{"compound": "amorphous Hf0.84Ba0.16O1.84", "method": "ML-r2SCAN with HSE06's shift", "remark": "a learned potential made the glass; this method failed a lab check", "estimated optical band gap (Tauc) [eV]": 5.5}
{"compound": "amorphous Sb22Si8Se34Te36", "method": "ML-r2SCAN with HSE06's shift", "remark": "a learned potential made the glass; this method failed a lab check", "estimated optical band gap (Tauc) [eV]": 1.0}
{"compound": "amorphous Ge39Sn26Zn18W17 oxide", "method": "ML-r2SCAN with HSE06's shift", "remark": "a learned potential made the glass; this method failed a lab check", "estimated optical band gap (Tauc) [eV]": 3.9}
{"compound": "amorphous In18Ge18Te64", "method": "ML-r2SCAN with HSE06's shift", "remark": "a learned potential made the glass; this method failed a lab check", "estimated optical band gap (Tauc) [eV]": 0.6}
{"compound": "amorphous P0.54Hf0.24Te0.13Si0.09O2.27", "method": "ML-r2SCAN with HSE06's shift", "remark": "a learned potential made the glass; this method failed a lab check", "estimated optical band gap (Tauc) [eV]": 4.8}
{"compound": "amorphous silicon boron oxynitride (B/(Si+B) = 0.32, N/(N+O) = 0.36)", "method": "ML-r2SCAN with HSE06's shift", "remark": "a learned potential made the glass; this method failed a lab check", "estimated optical band gap (Tauc) [eV]": 5.4}
{"compound": "amorphous Zr0.64Te0.36O2", "method": "ML-r2SCAN with HSE06's shift", "remark": "a learned potential made the glass; this method failed a lab check", "estimated optical band gap (Tauc) [eV]": 4.0}
{"compound": "amorphous silicon yttrium oxynitride (Y/(Si+Y) = 0.05, N/(N+O) = 0.54)", "method": "ML-r2SCAN with HSE06's shift", "remark": "a learned potential made the glass; this method failed a lab check", "estimated optical band gap (Tauc) [eV]": 4.8}
{"compound": "amorphous Si0.57Nb0.27Ba0.16O1.98", "method": "ML-r2SCAN with HSE06's shift", "remark": "a learned potential made the glass; this method failed a lab check", "estimated optical band gap (Tauc) [eV]": 4.7}
{"compound": "amorphous tungsten hafnium oxynitride (Hf/(W+Hf) = 0.26, N/(N+O) = 0.33)", "method": "ML-r2SCAN with HSE06's shift", "remark": "a learned potential made the glass; this method failed a lab check", "estimated optical band gap (Tauc) [eV]": 3.2}
{"compound": "amorphous Sb87Hf7B6 oxynitride with 53% N", "method": "ML-r2SCAN with HSE06's shift", "remark": "a learned potential made the glass; this method failed a lab check", "estimated optical band gap (Tauc) [eV]": 2.4}
{"compound": "amorphous Si0.49Ti0.23P0.22Ta0.06O2.14", "method": "ML-r2SCAN with HSE06's shift", "remark": "a learned potential made the glass; this method failed a lab check", "estimated optical band gap (Tauc) [eV]": 4.6}
{"compound": "amorphous Al58Zr26Ti13Sr3 oxide", "method": "ML-r2SCAN with HSE06's shift", "remark": "a learned potential made the glass; this method failed a lab check", "estimated optical band gap (Tauc) [eV]": 4.5}
{"compound": "amorphous Hf44Zr42Y8Ti6 oxide", "method": "ML-r2SCAN with HSE06's shift", "remark": "a learned potential made the glass; this method failed a lab check", "estimated optical band gap (Tauc) [eV]": 4.7}
{"compound": "amorphous Y0.44Hf0.34La0.15Si0.07O1.7", "method": "ML-r2SCAN with HSE06's shift", "remark": "a learned potential made the glass; this method failed a lab check", "estimated optical band gap (Tauc) [eV]": 5.5}
{"compound": "amorphous Ba37Al34Hf29 oxynitride with 50% N", "method": "ML-r2SCAN with HSE06's shift", "remark": "a learned potential made the glass; this method failed a lab check", "estimated optical band gap (Tauc) [eV]": 3.2}